Machine-learning estimates, not calculations

ScGe2(010)/PdS2(001) | estimated r2SCAN+rVV10 (remark: this method failed a lab check: work of separation) | interfacial work of separation 1.42 J/m²
WN(10-10)/V3Si(100) | estimated r2SCAN+rVV10 | interfacial work of separation 3.46 J/m²
CoB(001)/CdCl2(0001) | estimated r2SCAN+rVV10 (remark: this method failed a lab check: work of separation) | interfacial work of separation 0.39 J/m²
OsAl2(001)/AlSb(110) | estimated r2SCAN+rVV10 | interfacial work of separation 1.37 J/m²
PdGa(110)/polar orthorhombic ZrO2(100) | estimated r2SCAN+rVV10 (remark: this method failed a lab check: work of separation) | interfacial work of separation 0.98 J/m²
Mo2C(101)/TaB(001) | estimated r2SCAN+rVV10 | interfacial work of separation 4.95 J/m²
Fm-3m GeTe(111) on Fm-3m Cs2SnCl6(110) | estimated r2SCAN+rVV10 | interfacial work of separation 0.18 J/m²
Al3Sc(111)/YB-terminated YB2(11−21) stack | estimated r2SCAN+rVV10 (remark: this method has passed no lab check, and failed one on pairs that react) | interfacial work of separation 2.52 J/m²
Pm-3m LuMg(110) on P21/c Pd7Se2(10-1) | estimated r2SCAN+rVV10 | interfacial work of separation 4.05 J/m²
Fd-3m SrPd2(100) on Fm-3m Xe(110) | estimated r2SCAN+rVV10 (remark: this method failed a lab check: work of separation) | interfacial work of separation 0.31 J/m²
CrSBr(001)/LaYO3(001) | estimated r2SCAN+rVV10 | interfacial work of separation 0.34 J/m²
MgAl2O4(110)/SnO2(110) | estimated r2SCAN+rVV10 | interfacial work of separation 1.26 J/m²
VB2(10-11)/Cr(111) | estimated r2SCAN+rVV10 | interfacial work of separation 3.8 J/m²
Ag2SO4(001)/AuBr(001) | estimated r2SCAN+rVV10 | interfacial work of separation 0.29 J/m²
Au(110)/LaYO3(001) | estimated r2SCAN+rVV10 (remark: this method failed a lab check: work of separation) | interfacial work of separation 1.3 J/m²
R-3m BaTiF6(10-10) on Fd-3m La2Hf2O7(110) | estimated r2SCAN+rVV10 | interfacial work of separation 0.73 J/m²